According to ML-r2SCAN, In5NiRh6 [Cmmm] has a formation energy of -0.4 eV per atom.

According to ML-r2SCAN, Nb3V3In2Bi2P3 [Pnma] has a formation energy of -0.5 eV per atom.

According to ML-r2SCAN, BiNRu2Sr [Cmcm] has a formation energy of -0.3 eV per atom.

At the ML-r²SCAN+rVV10 level, K2MnCr2S6 [C2/m] shows a formation energy of -1.2 eV per atom.

At the ML-r2SCAN level, LaN2Na3 [P-3m1] shows a formation energy of -0.4 eV per atom.

According to ML-PBEsol, C12ThY10Zr [R3] has a formation energy of -0.3 eV per atom.

According to ML-r2SCAN, Ga12Li4ScZn12 [I-43m] has a formation energy of -0.1 eV per atom.

According to ML-PBEsol, Cu2I4LaOSr [Pmma] has a formation energy of -1.4 eV per atom.